Estimated by a model fitted to DFT

According to ML-estimated HSE06, a complex of Hf occupying one O site and Co at an interstitial site at nearest-neighbour separation in monoclinic HfO2 [P21/c] (remark: shallow levels aren't counted) has a 0/-1 thermodynamic level (from VBM) of 4.64 eV.
According to ML-estimated HSE06, the Mn_Zr-V_O complex in monoclinic ZrO2 [P21/c] has a binding energy (positive if they attract) (between neutral defects) of 4.42 eV.
According to ML-estimated r2SCAN, substitutional N on the Si sublattice diffusing with a Si vacancy with charge +1 in 3C-SiC has a kinetic barrier to long-range diffusion of 6.33 eV.